Machine-learning estimates, not calculations

When the (Feᵢ–Al_Ge) defect complex in rutile GeO₂ in P4₂/mnm is calculated with ML-estimated HSE06, the association energy (positive means attraction) for (Al_Ge-Feᵢ)²⁺ from Al_Ge⁻ + Feᵢ³⁺ is 1.64 eV.
We ran ML-HSE06 on a vacancy of O next to interstitial Ni in bixbyite In2O3 in Ia-3 and found that its association energy (positive means attraction) for (V_O-Niᵢ)²⁺ from V_O²⁺ + Niᵢ⁰ is 0.6 eV.
We ran ML-r²SCAN on Ge hopping between interstitial positions in YF₃ in Pnma (orthorhombic, charge state +2) and found that its migration barrier is 1.33 eV.
We ran ML-HSE06 on interstitial C next to interstitial Ni in diamond cubic Si in Fd-3m and found that its association energy (positive means attraction) for (Cᵢ-Niᵢ)⁻ from Cᵢ⁻ + Niᵢ⁰ is 0.92 eV.
When the (Naᵢ–Hᵢ) defect complex in MgO is calculated with surrogate HSE06, the association energy (positive means attraction) for (Hᵢ-Naᵢ)²⁺ from Hᵢ⁺ + Naᵢ⁺ is -0.23 eV.
We ran estimated HSE06 on the (Naᵢ–Cᵢ) defect complex in zinc blende Si₀.₅Ge₀.₅ (ordered alloy structure) and found that its association energy (positive means attraction) for (Cᵢ-Naᵢ)⁺ from Cᵢ⁰ + Naᵢ⁺ is 0.56 eV.
When vanadium migration by the interstitial mechanism in ZrO2 in P21/c (monoclinic, charge +1) is calculated with ML-estimated r²SCAN, the migration barrier is 2.55 eV.
We ran surrogate HSE06 on the (Sn_Si–Na_Si) defect complex in β-Si₃N₄ and found that its association energy (positive means attraction) for (Na_Si-Sn_Si)³⁻ from Na_Si³⁻ + Sn_Si⁰ is 0.02 eV.